trigonal Ca<sub>5</sub>TeSe<sub>4</sub> (P3m1, #156) | ML-r2SCAN+rVV10 | vibrational contribution to the free energy at 600 K -184 meV/atom
NdZn2Au3 (Pm-3m) | ML-r²SCAN | vibrational contribution to the free energy at 600 K -253 meV/atom
orthorhombic Li<sub>5</sub>AgTa<sub>2</sub>Te<sub>8</sub> (Pbcn, #60) | ML-r²SCAN | vibrational contribution to the free energy at 600 K -199 meV/atom
trigonal Sr<sub>3</sub>Ge<sub>5</sub> (P31m, #157) | ML-r²SCAN | vibrational contribution to the free energy at 600 K -202 meV/atom
Na3SbSeS3 (Imm2) | ML-r2SCAN+rVV10 | vibrational contribution to the free energy at 600 K -173 meV/atom
SrTl2Se2S2 (Cccm) | ML-r2SCAN+rVV10 | vibrational contribution to the free energy at 600 K -218 meV/atom
orthorhombic samarium cobaltite (SmCoO<sub>3</sub>) (Pnma, #62) | ML-r2SCAN+U | vibrational contribution to the free energy at 600 K -39 meV/atom
orthorhombic ScCrTiO<sub>5</sub> (Pbam, #55) | ML-r2SCAN+U | vibrational contribution to the free energy at 600 K -21 meV/atom
trigonal nickel niobate (NiNb<sub>2</sub>O<sub>6</sub>) (P321, #150) | ML-r2SCAN+U | vibrational contribution to the free energy at 600 K -34 meV/atom
tetragonal Ni<sub>3</sub>Si<sub>2</sub> (P4/mbm, #127) | ML-r²SCAN | vibrational contribution to the free energy at 600 K -97 meV/atom
Ba3Sc2WO9 (P63mc) | ML-r²SCAN | vibrational contribution to the free energy at 600 K -80 meV/atom
orthorhombic Ag<sub>2</sub>BiAlS<sub>4</sub> (Pmn2<sub>1</sub>, #31) | ML-r²SCAN | vibrational contribution to the free energy at 600 K -177 meV/atom
tetragonal SrAgSeF (P4/nmm, #129) | ML-r²SCAN | vibrational contribution to the free energy at 600 K -191 meV/atom
orthorhombic CoAl<sub>2</sub>Te<sub>2</sub> (Ibam, #72) | ML-r²SCAN | vibrational contribution to the free energy at 600 K -155 meV/atom
monoclinic Ru<sub>2</sub>Cl<sub>3</sub>F<sub>3</sub> (C2/m, #12) | ML-r2SCAN+rVV10 | vibrational contribution to the free energy at 600 K -92 meV/atom
tetragonal Mg<sub>4</sub>Cd<sub>3</sub>HgS<sub>8</sub> (P-4m2, #115) | ML-r²SCAN | vibrational contribution to the free energy at 600 K -141 meV/atom